formula  space group  case  functional  valence band maximum below the vacuum level [eV]
YGaSnO5  Pbam  (201) surface  ML-r2SCAN meta-GGA  6.4
(210)-oriented orthorhombic Na$_{7}$Np$_{7}$B$_{2}$S$_{17}$ surface  No. 62  -  ML-r²SCAN+rVV10  3.9
orthorhombic chromium(III) arsenite (CrAsO$_{3}$)  No. 62  (201) slab  ML-r²SCAN+U  5.5
(001)-oriented monoclinic Ca$_{4}$SiN$_{4}$ surface  No. 14  -  ML-r2SCAN meta-GGA  2.0
Ga2TeSeS  Cc  (100) facet  ML-r2SCAN meta-GGA  5.9
InGa2BO6  P-1  (011) surface  ML-r2SCAN meta-GGA  7.4
(010)-oriented orthorhombic Zn$_{2}$AsN$_{3}$ surface  No. 36  -  ML-r2SCAN meta-GGA  5.8
(21$\bar{3}$0)-oriented hexagonal YAlCO surface  No. 186  -  ML-r2SCAN meta-GGA  3.7
(101)-oriented monoclinic BaZnCl$_{4}$ surface  No. 14  -  ML-r2SCAN meta-GGA  7.7
monoclinic hafnium triselenide (HfSe$_{3}$)  No. 11  (103) slab  ML-r2SCAN meta-GGA  5.2
(101)-oriented tetragonal Tl$_{2}$SeCl$_{6}$ surface  No. 87  -  ML-r2SCAN meta-GGA  7.1
(110)-oriented orthorhombic Ca$_{5}$HfO$_{4}$(FeO$_{3}$)$_{2}$ surface  No. 62  -  ML-r²SCAN+U  4.2